Formula; Method; Remark; Hole barrier from the first layer into the second [eV]
junction between InAlAs (In content 81.25%) and GaSb, (001) orientation, at the in-plane lattice constant of GaSb; ML-HSE06 with spin–orbit coupling; this method failed a lab check; -0.61
junction between GaAsSb (Sb content 56.25%) and InGaAs (In content 75%), (001) orientation, at the in-plane lattice constant of InP; ML-HSE06 with spin–orbit coupling; this method failed a lab check; 0.36
junction between Al0.4375Ga0.5625P0.6875Sb0.3125 and InGaP (In content 31.25%), (110) orientation, at the in-plane lattice constant of In0.3125Ga0.6875P; ML-HSE06 with spin–orbit coupling; this method failed a lab check; 0.55
junction between InAsSb (Sb content 12.5%) and ZnMgTe (Zn content 31.25%), (110) orientation, at the in-plane lattice constant of InP; ML-HSE06 with spin–orbit coupling; this method failed a lab check; 0.66
junction between AlAsP (P content 43.75%) and InAsP (P content 43.75%), (110) orientation, at the in-plane lattice constant of AlAs; ML-HSE06 with spin–orbit coupling; this method failed a lab check; -0.83
junction between InAsP (P content 50%) and InAs0.1875P0.5Sb0.3125, (001) orientation, at the in-plane lattice constant of InAs0.875Sb0.125; ML-HSE06 with spin–orbit coupling; this method failed a lab check; -0.22
junction between GaAsSb (Sb content 43.75%) and In0.4375Al0.4375Ga0.125As0.875P0.125, (001) orientation, at the in-plane lattice constant of InP; ML-HSE06 with spin–orbit coupling; this method failed a lab check; 0.62
junction between AlGaAs (Al content 75%) and AlAsP (P content 68.75%), (001) orientation, at the in-plane lattice constant of GaAs; ML-HSE06 with spin–orbit coupling; this method failed a lab check; 0.37
junction between InAlP (In content 93.75%) and InGaP (In content 93.75%), (110) orientation, at the in-plane lattice constant of GaAs0.8125Sb0.1875; ML-HSE06 with spin–orbit coupling; this method failed a lab check; -0.03
In0.1875Al0.8125As/MgS0.25Se0.5625Te0.1875 on In0.625Al0.375P(001); ML-HSE06 with spin–orbit coupling; this method failed a lab check; 0.90
junction between In0.375Ga0.625As0.4375Sb0.5625 and InAsP (P content 81.25%), (001) orientation, at the in-plane lattice constant of InP; ML-HSE06 with spin–orbit coupling; this method failed a lab check; 0.92
In0.375Al0.625As0.375Sb0.625/In0.3125Ga0.6875As0.0625Sb0.9375 on In0.75Al0.25As(001); ML-HSE06 with spin–orbit coupling; this method failed a lab check; -0.53
junction between InP and Al0.625Ga0.375As0.125Sb0.875, (001) orientation, at the in-plane lattice constant of InP; ML-HSE06 with spin–orbit coupling; this method failed a lab check; -0.96
junction between InGaSb (In content 43.75%) and InAsSb (Sb content 18.75%), (001) orientation, at the in-plane lattice constant of GaSb; ML-HSE06 with spin–orbit coupling; this method failed a lab check; 0.52
AlSb/Al0.5625Ga0.4375Sb on InP0.8125Sb0.1875(110); ML-HSE06 with spin–orbit coupling; this method failed a lab check; -0.20
In0.375Ga0.625As0.3125P0.6875/In0.4375Ga0.5625As0.9375P0.0625 on GaP(001); ML-HSE06 with spin–orbit coupling; this method failed a lab check; -0.41
junction between In0.0625Al0.75Ga0.1875Sb and Al0.375Ga0.625As0.0625Sb0.9375, (110) orientation, at the in-plane lattice constant of InP; ML-HSE06 with spin–orbit coupling; this method failed a lab check; -0.08
junction between Ge and InGaAs (In content 31.25%), (001) orientation, at the in-plane lattice constant of Si0.75Ge0.25; ML-HSE06 with spin–orbit coupling; this method failed a lab check; 0.43
junction between MgTe and ZnMgTe (Zn content 87.5%), (001) orientation, at the in-plane lattice constant of GaSb; ML-HSE06 with spin–orbit coupling; this method failed a lab check; -0.58
junction between GaAsSb (Sb content 43.75%) and InAlAs (In content 25%), (001) orientation, at the in-plane lattice constant of GaAs; ML-HSE06 with spin–orbit coupling; this method failed a lab check; 0.93
junction between AlGaAs (Al content 68.75%) and CdSSe (Se content 18.75%), (001) orientation, at the in-plane lattice constant of InP; ML-HSE06 with spin–orbit coupling; this method failed a lab check; 1.09
junction between Si0.3125Ge0.65625Sn0.03125 and SiGe (Ge content 81.25%), (001) orientation, at the in-plane lattice constant of Ge; ML-HSE06 with spin–orbit coupling; this method failed a lab check; -0.06
junction between ZnSTe (Te content 50%) and InAlAs (In content 43.75%), (001) orientation, at the in-plane lattice constant of InP; ML-HSE06 with spin–orbit coupling; this method failed a lab check; -0.13
junction between Zn0.625Mg0.375Se0.75Te0.25 and AlAsSb (Sb content 87.5%), (001) orientation, at the in-plane lattice constant of GaSb; ML-HSE06 with spin–orbit coupling; this method failed a lab check; -0.99
ZnS0.125Te0.875/CdS0.0625Se0.9375 on AlAs0.75Sb0.25(001); ML-HSE06 with spin–orbit coupling; this method failed a lab check; 0.82
junction between CdTe and CdSeTe (Te content 93.75%), (001) orientation, at the in-plane lattice constant of CdTe; ML-HSE06 with spin–orbit coupling; this method failed a lab check; 0.01
junction between GaAsP (P content 6.25%) and HgZnS (Hg content 31.25%), (110) orientation, at the in-plane lattice constant of GaAs; ML-HSE06 with spin–orbit coupling; this method failed a lab check; 1.09
AlAs0.4375P0.0625Sb0.5/In0.4375Al0.5Ga0.0625As0.75Sb0.25 on InP(001); ML-HSE06 with spin–orbit coupling; this method failed a lab check; -0.13
junction between InN and InGaN (In content 6.25%), (0001) orientation, at the in-plane lattice constant of In0.0625Al0.9375N; ML-HSE06 with spin–orbit coupling; this method failed a lab check; 0.83
junction between MgSTe (Te content 68.75%) and In0.875Ga0.125As0.3125P0.6875, (001) orientation, at the in-plane lattice constant of GaSb; ML-HSE06 with spin–orbit coupling; this method failed a lab check; -0.63
junction between In0.375Ga0.625As0.8125P0.1875 and AlGaAs (Al content 25%), (001) orientation, at the in-plane lattice constant of Al0.25Ga0.75P; ML-HSE06 with spin–orbit coupling; this method failed a lab check; 0.21
junction between InGaAs (In content 43.75%) and In0.75Al0.25As0.0625P0.9375, (001) orientation, at the in-plane lattice constant of GaAs; ML-HSE06 with spin–orbit coupling; this method failed a lab check; 0.62